Values estimated by a neural network for materials that may not exist

With ML-r2SCAN meta-GGA, we obtain for Ta₈Ag [I4/mmm] an intraband plasma frequency of 4.63 eV.